A fitted model's guesses for materials that may not exist.

ML-r2SCAN predicts that MnFeAl (Pnma) has an ωp of 3.2 eV.
ML-r2SCAN gives RuPdGaZn (F-43m) an ωp of 5.6 eV.
ML-r2SCAN, from the Fermi surface gives IrNb2Hf (F-43m) a mean plasma energy ħω_p of 5.1 eV.
ML-r2SCAN gives Y4Ru3Au (P4/mmm) an ωp of 4.7 eV.